Surrogate-model predictions

formula & method & remark & work of separation [J/m²] \\
\hline
monoclinic MoTe$_2$ (001) on a Dy (0001) substrate & ML-estimated r2SCAN+rVV10 & - & 1.93 \\
AgInSe$_2$ (110) on a cubic CdSe (110) substrate & ML-estimated r2SCAN+rVV10 & - & 0.85 \\
LuRh$_2$ (100) on a Co$_2$Si (001) substrate & ML-estimated r2SCAN+rVV10 & - & 3.84 \\
SrAg$_5$ (10$\bar{1}$0) on a NdSb (100) substrate & ML-estimated r2SCAN+rVV10 & - & 1.2 \\
LaRh$_2$ (111) on a MgSb$_2$O$_6$ (101) substrate & ML-estimated r2SCAN+rVV10 & this method failed a lab check: work of separation & 2.66 \\
ZrMo$_2$ (110) on a CdTe (110) substrate & ML-estimated r2SCAN+rVV10 & this method failed a lab check: work of separation & 2.1 \\
Nb$_{21}$S$_8$ (100) on a VNi$_3$ (001) substrate & ML-estimated r2SCAN+rVV10 & - & 4.03 \\
W$_2$C (010) on an ErMg (110) substrate & ML-estimated r2SCAN+rVV10 & - & 3.92 \\
YbIn (110) on an Y$_2$BiO$_2$ (103) substrate & ML-estimated r2SCAN+rVV10 & - & 1.33 \\
Lu (0001) on a KDyS$_2$ (0001) substrate & ML-estimated r2SCAN+rVV10 & this method failed a lab check: work of separation & 0.31 \\
P4/mmm PdHg(101) on P63/mmc Co(10-11) & ML-estimated r2SCAN+rVV10 & - & 2.73 \\
TiSi (001) on a Nb$_4$AlC$_3$ (0001) substrate & ML-estimated r2SCAN+rVV10 & - & 3.82 \\
LaGa$_2$ (10$\bar{1}$2) on a Hf$_3$Te$_2$ (001) substrate & ML-estimated r2SCAN+rVV10 & - & 0.88 \\
Ta$_3$B$_2$ (100) on a NiSb$_2$ (010) substrate & ML-estimated r2SCAN+rVV10 & - & 2.89 \\
BaAgSb (0001) on a MgPdF$_6$ (0001) substrate & ML-estimated r2SCAN+rVV10 & - & 2.58 \\
NbPd$_3$ (112) on a rhombohedral LaAlO$_3$ (10$\bar{1}$1) substrate & ML-estimated r2SCAN+rVV10 & this method failed a lab check: work of separation & 1.67 \\
Pmmn Ag3Sn(001) on Cmcm Pd3S(111) & ML-estimated r2SCAN+rVV10 & - & 2.44 \\
Ca$_2$SnO$_4$ (101) on a TlBr (110) substrate & ML-estimated r2SCAN+rVV10 & - & 0.73 \\
P-62m TaN(11-20) on Pm-3m PrMg(100) & ML-estimated r2SCAN+rVV10 & - & 3.15 \\
Ti$_2$AlC (0001) on a PbBr$_2$ (001) substrate & ML-estimated r2SCAN+rVV10 & this method failed a lab check: work of separation & 2.15 \\
P63/mmc Ti2GaN(0001) on P42/mnm MgH2(101) & ML-estimated r2SCAN+rVV10 & this method failed a lab check: work of separation & 2.75 \\
Nb$_3$B$_4$ (001) on a PrH$_2$ (111) substrate & ML-estimated r2SCAN+rVV10 & - & 2.55 \\
ScS (100) on a LuRh$_2$ (111) substrate & ML-estimated r2SCAN+rVV10 & - & 2.55 \\
Cs$_2$SnCl$_6$ (110) on a hexagonal CdS (11$\bar{2}$0) substrate & ML-estimated r2SCAN+rVV10 & - & 0.17 \\
KF (100) on a Rb$_2$HgO$_2$ (001) substrate & ML-estimated r2SCAN+rVV10 & - & 0.18 \\
NdHg (110) on a V$_6$Si$_5$ (011) substrate & ML-estimated r2SCAN+rVV10 & - & 2.43 \\
Pb (001) on a W$_2$C (111) substrate & ML-estimated r2SCAN+rVV10 & this method has passed no lab check, and failed one on pairs that react & 2.02 \\
R32 Ni3Se2(10-11) on P63/mmc YCuO2(11-20) & ML-estimated r2SCAN+rVV10 & this method failed a lab check: work of separation & 0.9 \\
P4/mbm Nb3Si2(110) on F-43m AlP(110) & ML-estimated r2SCAN+rVV10 & this method failed a lab check: work of separation & 2.68 \\
TlInS$_2$ (0001) on a t-ZrO$_2$ (001) substrate & ML-estimated r2SCAN+rVV10 & - & 0.27 \\
Ta$_2$B (001) on a ScAs (100) substrate & ML-estimated r2SCAN+rVV10 & - & 2.49 \\
Ir$_2$Si (010) on a ZrB$_2$ (10$\bar{1}$1) substrate & ML-estimated r2SCAN+rVV10 & - & 4.34 \\